A fitted model's guesses for possibly hypothetical materials

CoNiPt4 (space group P3m1, No. 156) / ML-r²SCAN / estimated electronic band gap: 0.00 eV
film of Pd(110) on Si(110), fit 2 / ML-r2SCAN+rVV10 with HSE06 band edges (remark: this method failed a lab check) / Ec − EF at the interface: 0.67 eV